A fitted model's guesses for materials that may not exist (not calculations)

Compound	Symmetry	Theory	E_g (r2SCAN, no SOC) [eV]
C8H15ClO6	P1	ML-r²SCAN	5.59
YSbO3	R3c	ML-r²SCAN	3.89
RaNa4Mg39Ga2Sb27	P-1	ML-r²SCAN	0.34
Cs4CdP2	Aem2	ML-r²SCAN	0.98
Rh2SeSF2	C2/m	ML-r²SCAN	0.93
K(NH3)2Br	C2/c	ML-r²SCAN	4.69
CsNiPaSe3	P21/m	ML-r²SCAN	0.31
AcGeTaO6	P1	ML-r²SCAN	4.20
KLi3La4S6O2	R-3m	ML-r²SCAN	2.82
TcSeS	F-43m	ML-r²SCAN	0.38
NaLiZnS2	P21	ML-r²SCAN	3.25
YRh(AsO4)2	P-3	ML-r²SCAN	2.46